Q: What does an ML model of a dielectric-dependent hybrid + SOC give for the AgNbO$_3$/LaScO$_3$ heterojunction, pseudomorphic on Ba$_{0.5}$Pb$_{0.5}$TiO$_3$(001) (remark: this method failed a lab check)?
A: The electron barrier from the first layer into the second is 3.20 eV.

Task: estimate the ML model of a dielectric-dependent hybrid + SOC result for the BaGe$_{0.75}$Hf$_{0.25}$O$_3$/CaTi$_{0.25}$Zr$_{0.75}$O$_3$ heterojunction, pseudomorphic on BaHf$_{0.75}$Ti$_{0.25}$O$_3$(001) (remark: this method failed a lab check).
Answer: electron barrier from the first layer into the second 1.29 eV

Q: What does an ML model of a dielectric-dependent hybrid + SOC give for the β-Ga$_{1.25}$Al$_{0.75}$O$_3$/β-Ga$_{0.5}$Al$_{1.5}$O$_3$ heterojunction, pseudomorphic on β-AlIn$_{0.25}$Ga$_{0.75}$O$_3$($\bar{2}$01) (remark: this method failed a lab check)?
A: The electron barrier from the first layer into the second is 0.64 eV.

Task: estimate the ML model of a dielectric-dependent hybrid + SOC result for the CaSnO$_3$/YLu$_{0.25}$In$_{0.75}$O$_3$ heterojunction, pseudomorphic on K$_{0.5}$Ag$_{0.5}$NbO$_3$(001) (remark: this method failed a lab check).
Answer: electron barrier from the first layer into the second 1.46 eV

Q: What does an ML model of a dielectric-dependent hybrid + SOC give for the Ba$_{0.5}$Sr$_{0.5}$Zr$_{0.25}$Ti$_{0.75}$O$_3$/KNbO$_3$ heterojunction, pseudomorphic on LaGa$_{0.25}$Sc$_{0.75}$O$_3$(001) (remark: this method failed a lab check)?
A: The electron barrier from the first layer into the second is -0.60 eV.

Task: estimate the ML model of a dielectric-dependent hybrid + SOC result for the β-In$_{0.5}$Al$_{0.5}$GaO$_3$/β-Ga$_{0.5}$Al$_{1.5}$O$_3$ heterojunction, pseudomorphic on β-Ga$_2$O$_3$(001) (remark: this method failed a lab check).
Answer: electron barrier from the first layer into the second 1.28 eV

Q: What does an ML model of a dielectric-dependent hybrid + SOC give for the NaTaO$_3$/SrHfO$_3$ heterojunction, pseudomorphic on PbZrO$_3$(001) (remark: this method failed a lab check)?
A: The electron barrier from the first layer into the second is 2.06 eV.

Task: estimate the ML model of a dielectric-dependent hybrid + SOC result for the BaTiO$_3$/SrSn$_{0.75}$Hf$_{0.25}$O$_3$ heterojunction, pseudomorphic on Ba$_{0.5}$Pb$_{0.5}$Hf$_{0.25}$Sn$_{0.75}$O$_3$(001) (remark: this method failed a lab check).
Answer: electron barrier from the first layer into the second 1.16 eV

Q: What does an ML model of a dielectric-dependent hybrid + SOC give for the BaTi$_{0.75}$Sn$_{0.25}$O$_3$/KNbO$_3$ heterojunction, pseudomorphic on SrTiO$_3$(001) (remark: this method failed a lab check)?
A: The electron barrier from the first layer into the second is -0.60 eV.

Task: estimate the ML model of a dielectric-dependent hybrid + SOC result for the β-AlGaO$_3$/β-AlGa$_{0.75}$In$_{0.25}$O$_3$ heterojunction, pseudomorphic on β-Al$_{0.25}$Ga$_{1.75}$O$_3$(010) (remark: this method failed a lab check).
Answer: electron barrier from the first layer into the second -0.50 eV

Q: What does an ML model of a dielectric-dependent hybrid + SOC give for Sr0.5Pb0.5Zr0.25Ge0.75O3/PbTiO3 on LSAT(001) (remark: this method failed a lab check)?
A: The electron barrier from the first layer into the second is -0.96 eV.

Q: What does an ML model of a dielectric-dependent hybrid + SOC give for the PbHfO$_3$/BaSnO$_3$ heterojunction, pseudomorphic on LaSc$_{0.25}$In$_{0.75}$O$_3$(001) (remark: this method failed a lab check)?
A: The electron barrier from the first layer into the second is -1.59 eV.

Task: estimate the ML model of a dielectric-dependent hybrid + SOC result for the NaSbO$_3$/LaSc$_{0.75}$Ga$_{0.25}$O$_3$ heterojunction, pseudomorphic on Sr$_{0.5}$Pb$_{0.5}$HfO$_3$(001) (remark: this method failed a lab check).
Answer: electron barrier from the first layer into the second 3.95 eV

Q: What does an ML model of a dielectric-dependent hybrid + SOC give for SrHfO3/SrSnO3 on PbSnO3(001) (remark: this method failed a lab check)?
A: The electron barrier from the first layer into the second is -2.37 eV.

Task: estimate the ML model of a dielectric-dependent hybrid + SOC result for LaAl0.75Lu0.25O3/KTa0.75Nb0.25O3 on SrTiO3(001) (remark: this method failed a lab check).
Answer: electron barrier from the first layer into the second -2.88 eV

Q: What does an ML model of a dielectric-dependent hybrid + SOC give for the β-In$_{0.5}$Al$_{0.5}$GaO$_3$/β-Ga$_{1.75}$In$_{0.25}$O$_3$ heterojunction, pseudomorphic on β-Al$_{0.5}$In$_{0.25}$Ga$_{1.25}$O$_3$(010) (remark: this method failed a lab check)?
A: The electron barrier from the first layer into the second is -0.13 eV.